# Properties predicted by machine learning for real and hypothetical materials

- crystalline Ir₃NbN₄–Al₂O₃ interface: ML-DFT (r2SCAN) (remark: a learned potential made the glass) unrelaxed work of separation 1.4 J/m²